Machine-learning estimates, not calculations

alpha-quartz SiO2 [P3221], K interstitial with the Si monovacancy as its nearest neighbour by estimated HSE06 -> binding energy associated with v_Si(-1) + K_i(+1) → v_Si–K_i(0) 3.41 eV
zinc-blende GaAs, complex of the Se-on-As substitution and the Mn-on-Ga substitution at nearest-neighbour separation by ML-HSE06 -> binding energy for all-neutral constituents 1.63 eV